Rough figures, taken from calculations and perturbed at random.

For a system consisting of the phosphorus atom replacing silicon at film site 8, with 4 titanium and 5 silicon neighbours, in wide sample 4 of an amorphous Ti0.50Si0.50 contact to silicon, the approximate HSE06 (VASP, unrelaxed) change in electron Schottky barrier height is about -0.03 eV.
Result for Se_Si at the a-Ti0.50Si0.50/Si contact (plane 5, site 8, 4 Si neighbours, wide sample 1), approximate HSE06 (VASP, unrelaxed) level, change in electron Schottky barrier height: about -0.45 eV.
According to approximate r2SCAN (VASP, relaxed, k points: 4), the change in electron Schottky barrier height for B for Si in the film (site 4, with 3 Ti, 2 Ge and 2 Si as neighbours) at a contact of amorphous Ti0.50(Si,Ge)0.50 on Si0.5Ge0.5, sample 4 equals -0.06 eV.
Approximate r2SCAN (VASP, relaxed, force limit: 0.01) predicts the change in electron Schottky barrier height for As substituting for Si in atomic layer 2 of the interface between amorphous Ti0.50Si0.50 and Si (site 4, coordinated by 3 Ti and 3 Si, sample 17) to be -0.3 eV.
Checked the approximate r2SCAN (Ansatz, on VASP's structure) change in electron Schottky barrier height for the S-for-Si substitution at plane 2, site 1 (4-fold coordinated by Si) in a-Ti0.50Si0.50-on-Si contact sample 14 and got -0.1 eV.
As for the In-for-Si substitution at plane 5, site 3 (4-fold coordinated by Si) in a-Ti0.50Si0.50-on-Si contact sample 8, the change in electron Schottky barrier height with approximate r2SCAN (VASP, relaxed, k points: 4, spin orbit: False) comes out at 0.66 eV.
Modelling B for Si in plane 4 (site 2, with 4 Si as neighbours) at a contact of amorphous Hf0.50Si0.50 on Si, sample 1 with approximate r2SCAN (VASP, relaxed), one finds that the change in electron Schottky barrier height is 0.87 eV.
Estimated change in electron Schottky barrier height for C substituting for Ge in plane 1 at the interface of amorphous Ti0.33(Si,Ge)0.67 on Si0.5Ge0.5 (site 3, with 1 Ti, 2 Ge and 1 Si neighbors, sample 2) (approximate HSE06+SOC): 0.0 eV.
We report the approximate r2SCAN (Ansatz, on VASP's structure) change in electron Schottky barrier height for As substituting for Si in atomic layer 2 of the interface between amorphous Ti0.50Si0.50 and Si (site 2, coordinated by 1 Ti and 4 Si, sample 26) as -0.04 eV.
In this work, the change in electron Schottky barrier height for P in a void of the film (site 2, with 3 Ti and 5 Si as neighbours) at a contact of amorphous Ti0.50Si0.50 on Si, sample 23 at the approximate r2SCAN (Ansatz, on VASP's structure) level is 0.04 eV.
In approximate r2SCAN (Ansatz, unrelaxed, k points: 4), the change in electron Schottky barrier height associated with the Ga-for-Ge substitution on the amorphous side of the Ti0.50(Si,Ge)0.50/Si0.5Ge0.5 junction (sample 4, site 3, local environment: 4 Ti, 2 Ge, 1 Si) is 0.1 eV.
With approximate HSE06+SOC, the change in electron Schottky barrier height for the As dopant occupying Si site 2 in layer 4 of an amorphous Ti0.62(Si,Ge)0.38 contact to Si0.5Ge0.5 (2 Ge and 2 Si nearest neighbors, sample 1) is about -0.7 eV.
Turning to P for Si in plane 1 (site 3, with 4 Co and 2 Si as neighbours) at a contact of amorphous Co0.50Si0.50 on Si, sample 1, the approximate HSE06+SOC change in electron Schottky barrier height amounts to -0.12 eV.
Density functional theory with approximate r2SCAN (VASP, relaxed) puts the change in electron Schottky barrier height for Ga for Ge in plane 1 (site 1, with 1 Ti and 4 Ge as neighbours) at a contact of amorphous Ti0.50Ge0.50 on Ge, sample 1 at about 0.06 eV.
Within the approximate r2SCAN (VASP, unrelaxed, k points: 2) approximation, the change in electron Schottky barrier height for As for Si in plane 2 (site 3, with 1 Ti, 2 Ge and 2 Si as neighbours) at a contact of amorphous Ti0.62(Si,Ge)0.38 on Si0.5Ge0.5, sample 2 takes the value about -0.41 eV.
The approximate r2SCAN (VASP, unrelaxed, k points: 4) change in electron Schottky barrier height for the P dopant occupying Si site 1 in layer 3 of an amorphous Ti0.50(Si,Ge)0.50 contact to Si0.5Ge0.5 (2 Ge and 2 Si nearest neighbors, sample 1) is about -0.7 eV.
Approximate HSE06+SOC puts the change in electron Schottky barrier height for Se substituting for Ge in plane 1 at the interface of amorphous Ti0.33(Si,Ge)0.67 on Si0.5Ge0.5 (site 3, with 1 Ti, 2 Ge and 1 Si neighbors, sample 2) at about -0.64 eV.
Note that the approximate HSE06+SOC change in electron Schottky barrier height for the C-doped a-Ti0.50(Si,Ge)0.50/Si0.5Ge0.5 contact (wide-cell sample 9, dopant on Ge site 5 in plane 2, with 3 Ge and 1 Si neighbors) is 0.0 eV.
